| Compound | Space group | System | Method | Remark | Result |
|---|---|---|---|---|---|
| monoclinic BePS₄ | C2/c, monoclinic | - | ML-r2SCAN+rVV10 | without LO-TO splitting | highest optical phonon frequency at Γ 690 cm-1 |
| Pnma LaYO3(100) on Fd-3m Re(110) | - | - | ML-r2SCAN+rVV10 with HSE06 band edges | - | valence band offset ΔEv (positive if lower in Re) -2.63 eV |
| cubic PtTlGa(110) | F4̄3m, cubic | - | ML-r2SCAN+rVV10 | - | γ_surf 0.83 J/m² |
| tetragonal YAuBi₂ | I4/mmm, tetragonal | - | ML-r2SCAN+rVV10 | - | ωp 4.69 eV |
| LiY6AgMoCl14 | P-42m | - | ML-r2SCAN+rVV10 | - | hole eff. mass 3.3 m₀ |
| Ni2MgAs2 | P-1 | - | ML-r2SCAN+rVV10 | - | formation energy from the elements -0.39 eV atom⁻¹ |
| LaPO₄(001) (monazite structure)–Zn(0001) interface | - | - | ML-r2SCAN+rVV10 with HSE06 band edges | - | Schottky barrier height for electrons 2.97 eV |
| La4Y2Ag3F21 | Pna21 | - | ML-DFT (r2SCAN) | - | formation energy from the elements -3.72 eV atom⁻¹ |
| triclinic Ce₅Fe₃C₂I₃Br₂₄ | P1̄, triclinic | - | ML-r2SCAN+U+rVV10 | - | average electron effective mass 48 m₀ |
| amorphous Se₀.₆₆As₀.₂₇Ge₀.₀₇ | - | - | ML-DFT (r2SCAN) | a learned potential made the glass | static relative permittivity 9.8 |
| orthorhombic Zn₂AlPTe₂(110) | Cmc2₁, orthorhombic | from the bulk band edges | ML-r2SCAN+rVV10 | - | VBM depth below vacuum 5.39 eV |
| amorphous In12Ge10Sb9Se69 | - | - | ML-r2SCAN+rVV10 | a learned potential made the glass | material density 4.84 g/cm³ |
| AlSi2C2N | Pmn21 | (010) surface | ML-DFT (r2SCAN) | - | VBM depth below vacuum 4.39 eV |
| monoclinic Pt(NH₃)₂(NO₂)₂ | C2/m, monoclinic | - | ML-hybrid DFT (HSE06) | - | predicted band gap 3.73 eV |
| Hf4CuInC2 | P-6m2 | - | ML-DFT (r2SCAN) | - | B0 143 GPa |
| cubic MgHfCo₂ | Fm3̄m, cubic | - | ML-DFT (r2SCAN) | - | ωp 3.39 eV |